Properties predicted by machine learning for real and hypothetical materials (not first-principles results):

amorphous Si82Y12Al6 oxynitride with 72% N was studied in ML-r²SCAN+rVV10 (remark: a learned potential made the glass), where its Young's modulus equals 188 GPa. Within ML-r²SCAN+rVV10, Te0.57S0.15As0.14Si0.14 glass (remark: a learned potential made the glass) is found to have a Young's modulus of 17.0 GPa. Within ML-r²SCAN+rVV10, Hf0.44Si0.36Sr0.2O1.8 glass (remark: a learned potential made the glass) is found to have a Young's modulus of 89 GPa. Within ML-r²SCAN+rVV10, Te0.57Na0.32Ga0.11 glass (remark: a learned potential made the glass) is found to have a Young's modulus of 23.1 GPa.